Neural-network predictions (not calculations).

We ran ML-DFT-r2SCAN on InAlP$_2$(001) contacted by Ca$_2$In and found that its interfacial energy is -0.99 J m⁻².
We ran ML-DFT-r2SCAN on non-crystalline Nb–Ga (51 at.% Nb and 49 at.% Ga) (remark: a learned potential made the glass) and found that its mass density is 7.80 g/cc.
When the (010) facet of Hf$_2$Mo$_3$Sb$_3$ (hafnium molybdenum antimonide) in Ibam is calculated with ML-DFT-r2SCAN, the E$_{vac}$ − E$_F$ is 4.17 eV.
We ran an ML model of a dielectric-dependent hybrid + SOC on the junction between Ba$_{0.5}$Pb$_{0.5}$Sn$_{0.5}$Ti$_{0.5}$O$_3$ and BaZr$_x$Ge$_{1-x}$O$_3$ (x = 0.5), coherently strained to (001)-oriented BiScO$_3$ (remark: this method failed a lab check) and found that its valence band lineup (Ba$_{0.5}$Pb$_{0.5}$Sn$_{0.5}$Ti$_{0.5}$O$_3$ measured from BaZr$_{0.5}$Ge$_{0.5}$O$_3$) is 0.58 eV.
When Cs2Cu3(SeO3)4 in C2/m is calculated with ML-r2SCAN+U, the compression modulus is 29.7 GPa.
When Fm-3m SrF2(111) on P4/mmm Ca3BN3(110) is calculated with ML-r2SCAN+rVV10 (remark: this method failed a lab check), the interface separation energy is 0.65 J m⁻².
We ran ML-RPBE on the (001) facet of Rh$_3$Mo$_4$C$_3$ (rhodium molybdenum carbide) in P4/nmm and found that its RPBE adsorption energy of H is -0.16 eV.
We ran ML-r2SCAN+rVV10 with HSE06 band edges on cubic rhodium(100) on top of tetragonal barium calcium tungstate (110) (remark: this method failed a lab check) and found that its Φ$_{Bn}$ is 1.25 eV.
We ran ML-r2SCAN with HSE06's shift on Ta$_{0.65}$Ba$_{0.27}$La$_{0.08}$O$_x$ glass (remark: a learned potential made the glass; this method failed a lab check) and found that its predicted Tauc optical gap is 5.02 eV.
We ran ML-r2SCAN+rVV10 on the cubic PrMg$_2$(111)/trigonal platinum diselenide (0001) interface (remark: this method failed a lab check) and found that its interface separation energy is 1.89 J m⁻².
When intermetallic Ba$_{12}$Sr$_3$Mg in Ama2 is calculated with ML-DFT-r2SCAN, the E$_f$ is 0.02 eV/atom.
When non-crystalline Zr–Fe–Ti (44 at.% Zr, 39 at.% Fe and 17 at.% Ti) is calculated with ML-DFT-r2SCAN (remark: a learned potential made the glass), the mass density is 6.63 g/cc.